Estimates for ideal, clean interfaces

| compound | method | remark | work of separation [J/m²] |
|---|---|---|---|
| tetragonal MoSi₂(001) on a cubic CdSe(110) substrate | ML-predicted r²SCAN+rVV10 | this method failed a lab check: work of separation | 0.92 |
| P42/mnm ZnF2(100) on Pbcn AlTaO4(010) | ML-predicted r²SCAN+rVV10 | - | 1.2 |